crystal, space group, functional, result
InBi7O12, P-1, ML-r2SCAN, Poisson's coefficient ν 0.26
orthorhombic CoAu3O4F4, Pmm2, ML-r²SCAN+U+rVV10, cell volume per atom 13 Å³ per atom